Surrogate-model predictions:

[ML-r2SCAN meta-GGA] Zr [P63/mmc], dilute N solute: solution enthalpy referenced to the pure solute element = -1.57 eV
[ML-r2SCAN meta-GGA] Ni3 O4 Zn1(102) surface [No. 47], from the bulk band edges: ionisation energy = 4.87 eV
[ML-r2SCAN meta-GGA] Ba3 Nb2 Sc1 Te9 [No. 164]: enthalpy of formation = -1.25 eV atom⁻¹
[ML-r2SCAN+rVV10 with HSE06 band edges] cubic SrMnO3(111) on top of rhombohedral Al2O3(11-23): valence band offset E_v(SrMnO3) − E_v(Al2O3) = 0.54 eV
[ML-r2SCAN meta-GGA] Cr impurity in Cu at T = 750 K: grain boundary segregation free energy = -0.30 eV
[ML-DD-RSH-CAM] Bi1 O4 Pd1 Y1 [No. 29], V_O (remark: further charges may be stable): transition level ε(+/0) measured from the VBM = 1.64 eV
[an ML model of a learned potential] a-Ge0.34Si0.14Te0.24Se0.28: mass per unit volume = 4.47 g/cc
[ML-r2SCAN with HSE06 band edges] Ba2 O16 Zr7 [No. 148], Ag_O, growth conditions giving the lowest defect formation energy (remark: further charges may be stable): energy of defect formation with the Fermi level at the gap centre = 3.16 eV
[ML-r2SCAN meta-GGA] Ca2TiO4 [Fddd]: static dielectric constant ε_0 = 10.1
[ML-r2SCAN meta-GGA] O5 Sb1 V1 [No. 19], neutral v_O, O-rich: formation energy = 2.70 eV
[ML-r2SCAN meta-GGA] Ge3 N5 Sc1 [No. 62]: enthalpy of formation = -0.50 eV atom⁻¹
[ML-r2SCAN meta-GGA] Mo2 Nb6 Ta1 W3 [No. 183]: estimated VBM–CBM gap = 0.00 eV
[an ML model of the study of a defect (r2SCAN, against HSE06's band edges)] Ca3GeO [Pnma], N on O's site (remark: further charges may be stable): defect formation energy at mid-gap under the most favorable growth conditions = -0.45 eV
[ML-r2SCAN meta-GGA] Pd1 Zn1 Zr4(102) surface [No. 123]: γ_surf = 1.78 J/m^2
[ML-HSE06 hybrid DFT] H3 S1 Tl1 [No. 26]: estimated VBM–CBM gap = 2.94 eV
[ML-HSE06 hybrid DFT] Cs1 Mg2 Na1 P2 [No. 164]: estimated VBM–CBM gap = 1.92 eV